{"compound": "Zr3Th2N(10-13) surface", "space_group": "#164", "method": "ML-DFT (r2SCAN)", "WF [eV]": 3.3}
{"compound": "amorphous Hf62N38 oxide", "method": "ML-r²SCAN with HSE06's shift", "remark": "a learned potential made the glass; this method failed a lab check", "estimated Tauc gap [eV]": 4.2}
{"compound": "Ta–Si–O glass (21.2 at.% Ta, 8.6 at.% Si and 70.2 at.% O)", "method": "ML-r²SCAN with HSE06's shift", "remark": "a learned potential made the glass; this method failed a lab check", "estimated Tauc gap [eV]": 4.9}
{"compound": "Sr7CaPt2O12", "space_group": "R32", "system": "(11-20) surface", "method": "ML-DFT (r2SCAN)", "surface formation energy [J m-2]": 1.0}